Values estimated by a neural network for known or invented materials (not calculations).

With an ML model of a dielectric-dependent hybrid with spin–orbit coupling, we obtain for the LaGaO3/Ba0.5Pb0.5TiO3 interface on a (001) KNbO3 substrate (remark: this method failed a lab check) a CBM of Ba0.5Pb0.5TiO3 relative to LaGaO3 of -2.05 eV. Calculations on the CaZr0.75Ti0.25O3/KTaO3 interface on a (001) K0.5Ag0.5NbO3 substrate with an ML model of a dielectric-dependent hybrid with spin–orbit coupling (remark: this method failed a lab check) yield a CBM of KTaO3 relative to CaZr0.75Ti0.25O3 of -1.07 eV. With an ML model of a dielectric-dependent hybrid with spin–orbit coupling, we obtain for the SrHfO3/PbGeO3 interface on a (001) SrHf0.25Sn0.75O3 substrate (remark: this method failed a lab check) a CBM of PbGeO3 relative to SrHfO3 of -4.04 eV. Calculations on the LaAl0.5Lu0.5O3/AgNbO3 interface on a (001) K0.5Na0.5Ta0.5Nb0.5O3 substrate with an ML model of a dielectric-dependent hybrid with spin–orbit coupling (remark: this method failed a lab check) yield a CBM of AgNbO3 relative to LaAl0.5Lu0.5O3 of -3.78 eV.